Estimated by a model fitted to DFT

estimated r2SCAN+rVV10 run on Im-3m Nb(100) on I-42d CaGeN2(001) (remark: this method failed a lab check: work of separation) finished: work of separation = 3.31 J/m2
estimated r2SCAN+rVV10 run on rhombohedral Sr3V2O8(01-12)/hexagonal LiO(11-20) stack finished: work of separation = 1.25 J/m2